compound  method  rigid work of separation [J/m²]
Zn (0001) contact to monolayer Bi<sub>2</sub>Te<sub>3</sub>  ML-r2SCAN+rVV10  0.45
monolayer Bi2Te3 on Pd(111)  ML-r2SCAN+rVV10  1.86
Ta (111) contact to monolayer HfSe<sub>2</sub>  ML-r2SCAN+rVV10  1.89
monolayer MoS2 on Mg(10-10)  ML-r2SCAN+rVV10  0.66